Approximate values from a learned model for materials that may not exist (not first-principles results).

Mn3Co (Immm) by ML-r²SCAN => real part of the relative permittivity at 633 nm 7
C3H4KN7O (P21) by ML-r²SCAN+rVV10 and r²SCAN => electron Fröhlich coupling constant 8